Surrogate-model predictions

[surrogate HSE06] h-BN, Cl atom occupying a N site paired with a Ni interstitial: defect-pair binding energy for Cl_N(0) + Ni_i(0) → Cl_N–Ni_i(0) = 2.35 eV
[ML-predicted HSE06] zinc-blende GaAs [F-43m], B on Ga's site next to Na on Ga's site: defect-pair binding energy for B_Ga(0) + Na_Ga(-2) → B_Ga–Na_Ga(-2) = 0.21 eV
[surrogate HSE06] c-Si, nearest-neighbor pair of an oxygen interstitial and palladium at a silicon site: binding energy (positive if they attract) (Pd_Si(+1) + O_i(0) → Pd_Si–O_i(+1)) = 0.36 eV
[ML-predicted HSE06] polar orthorhombic HfO2, Fe_Hf-H_i pair: binding energy (positive if they attract) (Fe_Hf(-2) + H_i(-1) → Fe_Hf–H_i(-3)) = -0.02 eV
[surrogate HSE06] Hf0.5Zr0.5O2 in hafnia's polar orthorhombic form, with Hf and Zr in alternate (001) planes, one Fe atom in place of a host Zr atom immediately neighbouring one P atom in place of a host Zr atom: energy gain upon Fe_Zr(-2) + P_Zr(-3) → Fe_Zr–P_Zr(-5) = -0.36 eV
[ML-HSE06] diamond, nearest-neighbor pair of Ge at a C site and Bi at a C site: reaction energy gain for Bi_C(0) + Ge_C(0) → Bi_C–Ge_C(0) = -1.64 eV
[ML-estimated HSE06] low quartz (SiO2), substitutional Ge on the Si site and the N interstitial on neighbouring sites: binding energy of the pair in charge state +1 = 0.12 eV
[ML-estimated HSE06] hafnon (HfSiO4), Ga_Hf substitution next to Mg at a Hf site: fixed-charge binding energy (q = -5) = -1.84 eV
[estimated HSE06] fluorite CaF2, Sb on the Ca sublattice as a nearest neighbour of a single H interstitial: binding energy associated with Sb_Ca(-3) + H_i(-1) → Sb_Ca–H_i(-4) = -0.45 eV
[estimated HSE06] β-Ga2O3 [C2/m], Cd on Ga's site next to a vacancy of O: binding energy (positive if they attract) (Cd_Ga(-1) + v_O(+2) → Cd_Ga–v_O(+1)) = 1.31 eV
[ML-predicted HSE06] monoclinic ZrO2, nearest-neighbour configuration of Ga on the Zr sublattice and an interstitial Cr atom: fixed-charge binding energy (q = +3) = 1 eV
[ML-HSE06] α-GaN, 1NN complex of O occupying one N site with one Cr atom in an interstitial position: binding energy with pair and constituents neutral = 0.37 eV
[estimated HSE06] wurtzite AlN, B_Al-Sn_Al pair: energy lowering upon pairing, B_Al(+1) + Sn_Al(+1) → B_Al–Sn_Al(+2) = -0.33 eV
[ML-HSE06] bixbyite Y2O3, Ge on the Y site paired with Li at an Y site: Fermi-level-dependent binding energy at the conduction band's bottom = -1.01 eV
[ML-estimated HSE06] wurtzite ZnO, O on Zn's site next to interstitial Li: binding energy (attraction positive) for O_Zn(-2) + Li_i(+1) → O_Zn–Li_i(-1) = 2.44 eV
[ML-estimated HSE06] zinc-blende ZnSe, extra Cu atom between lattice sites immediately neighbouring the Te-on-Se substitution: binding energy evaluated at mid-gap = 0.22 eV
[estimated HSE06] rhombohedral LaAlO3, sulfur substituting for oxygen paired with an extra, interstitial lanthanum atom: binding energy (positive if they attract) (S_O(+4) + La_i(+3) → S_O–La_i(+7)) = -1.54 eV
[surrogate HSE06] hexagonal La2O3 [P-3m1], 1NN complex of W on the La sublattice with Zn substituting for La: complex binding energy for total charge -4 = 0.28 eV
[ML-HSE06] beta-Si3N4 [P63/m], Zr_Si-H_i pair: binding energy of the pair in charge state -1 = 0.93 eV
[estimated HSE06] bixbyite In2O3, Al_In-K_i complex: equilibrium binding energy at mid-gap = 0.27 eV
[ML-predicted HSE06] α-Al2O3, Cl_i defect directly beside substitutional Lu on the Al site: binding energy of the complex formed via Lu_Al(0) + Cl_i(0) → Lu_Al–Cl_i(0) = 0.52 eV
[ML-estimated HSE06] zinc-blende GaP, extra, interstitial hydrogen atom beside lanthanum on the gallium site: binding energy (positive if they attract) (between neutral defects) = 0.23 eV
[ML-predicted HSE06] 4H-SiC [P63mc], sulfur at a carbon site paired with tungsten on the silicon site: fixed-charge binding energy (q = +1) = 1.56 eV
[surrogate HSE06] rutile (TiO2), Na on Ti's site next to interstitial F: complex binding energy, Na_Ti(-1) + F_i(0) → Na_Ti–F_i(-1) = 0.96 eV